Estimates, from a fitted model

For each compound: ML-estimated band-gap energy [eV]; ML-estimated Debye temperature [K]; ML-estimated formation enthalpy [eV/atom]
CH$_6$VF$_4$N$_3$ 3.2 340 -1.17
Si$_{0.39}$Ge$_{0.61}$ 1.0 440 -0.04
Rb2ZnSi2Se6 2.9 170 -0.99
Ca$_2$Ga$_{0.8}$Mn$_{0.2}$FeO$_5$ 2.1 480 -2.60
Sn$_{0.87}$Sr$_{0.13}$S 1.2 230 -0.71
perovskite GaSmO$_3$ 4.9 520 -3.09
Li$_{10}$GeMoSeO$_{12}$ 3.6 510 -2.12
trigonal Ti$_{0.8}$Pt$_{0.2}$S$_2$ (#164) 0.50 300 -1.23
Cs2NiO2 2.7 160 -1.34
AgHoBaS$_3$ 2.5 250 -1.87
Ti$_2$CaSrS$_6$ 0.9 340 -1.84
monoclinic Cu$_2$S$_3$Si$_{0.3}$Sn$_{0.7}$ (#9) 1.3 300 -0.46
Ba1.764H2.529I0.11Br0.89 (P-3m1) 3.1 220 -1.21
Mg3Sb1.06Bi0.94 0.18 200 -0.43
Zn$_{0.7}$Co$_{0.3}$S$_2$ 1.9 370 -0.58
CaMg$_{1.98}$Sr$_{0.02}$AlN$_3$ 3.6 650 -1.15
Al$_3$KP$_2$S$_{10}$ 3.5 270 -0.99
Na$_{0.2}$Cs$_{1.8}$Hg$_3$Se$_4$ 2.0 120 -0.70
Cs2Ag2SiS4 3.2 170 -0.96
Mg$_3$Sb$_2$Se$_7$ 1.4 210 -0.83
VCs$_3$Te$_4$ 1.4 100 -0.92
GaP$_{0.897}$Sb$_{0.103}$ 1.9 410 -0.47
Nb$_{0.99}$Sb$_{0.01}$O$_{0.89}$N 2.1 600 -1.88
In$_{0.8}$Al$_{1.2}$HgSe$_4$ 2.1 200 -0.72